Learned estimates of DFT results for real and hypothetical materials (not calculations).

NaK3H2 (space group P4/mmm)
functional: ML-r2SCAN
cohesive energy: 1.7 eV/atom

Pa8Al4CN3 (space group Pnma)
functional: ML-r2SCAN
cohesive energy: 6.3 eV/atom

InMg14Sn (space group Amm2)
functional: ML-r2SCAN
cohesive energy: 1.9 eV/atom

Zr2InNi (space group Amm2)
functional: ML-r2SCAN
cohesive energy: 5.0 eV/atom

Sr2Os3B5 (space group C2)
functional: ML-r2SCAN
cohesive energy: 6.3 eV/atom

Sr2MgIr3P4 (space group P-4m2)
functional: ML-r2SCAN
cohesive energy: 4.9 eV/atom

Gd2Hf2O7 (space group C2/m)
functional: ML-r2SCAN
cohesive energy: 7.4 eV/atom

Mg2TaIr3 (space group Cmmm)
functional: ML-r2SCAN
cohesive energy: 6.1 eV/atom

LaYCu2Te5 (space group P21/m)
functional: ML-r2SCAN+rVV10
cohesive energy: 4.3 eV/atom

ZrGaZn2 (space group Fm-3m)
functional: ML-r2SCAN
cohesive energy: 3.2 eV/atom

ScMgIrAu (space group F-43m)
functional: ML-r2SCAN
cohesive energy: 4.8 eV/atom

Dy3Y5Zr3Si4N3 (space group Fm-3)
functional: ML-r2SCAN+rVV10
cohesive energy: 6.0 eV/atom

Y25Te3Ir20S2 (space group P-4m2)
functional: ML-r2SCAN
cohesive energy: 6.2 eV/atom

Ca2Ti2Zn4Ga6Au (space group I41/a)
functional: ML-r2SCAN
cohesive energy: 3.1 eV/atom

Tl2HgSnTe4 (space group I-42m)
functional: ML-r2SCAN
cohesive energy: 2.5 eV/atom

Zr2Pd3As4 (space group P21/m)
functional: ML-r2SCAN+rVV10
cohesive energy: 5.0 eV/atom

Ag4Zn3 (space group I4/mmm)
functional: ML-r2SCAN
cohesive energy: 2.2 eV/atom

La2Cu3Zn4Si (space group P-4m2)
functional: ML-r2SCAN
cohesive energy: 3.3 eV/atom

HAu2F5 (space group C2/c)
functional: ML-r2SCAN
cohesive energy: 2.9 eV/atom

Zr3InSi2Ni14 (space group Im-3m)
functional: ML-r2SCAN
cohesive energy: 5.2 eV/atom

PbCu16Be7Ge8Te32 (space group P-4)
functional: ML-r2SCAN
cohesive energy: 3.2 eV/atom

TiMn10Si4Mo5 (space group C2)
functional: ML-r2SCAN
cohesive energy: 4.4 eV/atom

Ca3Ga2Cu7 (space group R-3m)
functional: ML-r2SCAN
cohesive energy: 3.5 eV/atom

PtGaSe (space group P3m1)
functional: ML-r2SCAN+rVV10
cohesive energy: 4.5 eV/atom